Q: What does ML-r2SCAN+rVV10 shifted to the HSE06 gap give for the lanthanum thallium tin selenide La₃TlSnSe₇ in P6₃, #173?
A: The refractive index extrapolated to infinite wavelength is 2.78.

Q: What does ML-r2SCAN+rVV10 shifted to the HSE06 gap give for Mg₅SiSbSe₄S₂ in P1̄, #2?
A: The refractive index extrapolated to infinite wavelength is 2.54.

Q: What does ML-r2SCAN+rVV10 shifted to the HSE06 gap give for PrBr3 in Cmcm?
A: The refractive index extrapolated to infinite wavelength is 2.06.

Task: estimate the ML-r2SCAN+U shifted to the HSE06 gap result for Pa₂TaO₃(PO₄) in R3̄m, #166.
Answer: refractive index extrapolated to infinite wavelength 2.73